These calculated values have been blurred a little, so none is exact.

Note on potassium diffusing interstitially in diamond-cubic carbon (Fd-3m, No. 227, q = +1): migration barrier (in all three dimensions) with approximate r2SCAN meta-GGA is about 2.34 eV.
Approximate HSE06 hybrid DFT energy relative to the main interface site (in place of Ga, in the fourth atomic layer of GaSb) for magnesium substituted for gallium at the interface of InAs grown on GaSb(001) (incorporated dose: 1.33x10^14 at/cm2): 0.05 eV.
Using approximate r²SCAN+rVV10 with HSE06 band edges, we find that the valence offset (film less substrate) for P-1 Te3SeO8(001) on P4/nmm LaOF(100) is 0.6 eV.
The approximate r2SCAN meta-GGA data give the metastable transition level above valence band (-1/-2) for the hydrogen–hydrogen complex (H(i)–H(i)) in dicopper oxide (Pn-3m, No. 224) (remark: the host may rearrange around H_i–H_i(-2)) as about 1.2 eV.
